Predictions of a model fitted to DFT for materials that may not exist (not first-principles results).

[ML-r2SCAN meta-GGA] SrZrGe2O7 [C2]: (k_t²)_max = 3.0 %
[ML-r2SCAN meta-GGA] GaAlSb2 [P-4m2]: (k_t²)_max = 0.2 %
[ML-r2SCAN meta-GGA] SrB2O4 [P21]: (k_t²)_max = 1.4 %
[ML-r2SCAN meta-GGA] Zn2FePN4 [I-4]: (k_t²)_max = 0.5 %
[ML-r2SCAN+rVV10 and r2SCAN] Cs5Dy5Ge5Te12Se8 [Cm]: (k_t²)_max = 0.5 %
[ML-r2SCAN meta-GGA] BaAl2O4 [P63]: (k_t²)_max = 0.4 %
[ML-r2SCAN meta-GGA] RbZnBe3F9 [P-6c2]: (k_t²)_max = 0.2 %
[ML-r2SCAN and HSE06] Lu3GaO6 [Cmc21]: (k_t²)_max = 0.4 %